amorphous B31Si34N20H15 at 2.310 g/cm³ by ML-r2SCAN+rVV10 (remark: a learned potential made the glass) → elastic modulus 142 GPa
NaSrTm10Mg4S17 (I4/mmm) by ML-r2SCAN → incompressibility 84 GPa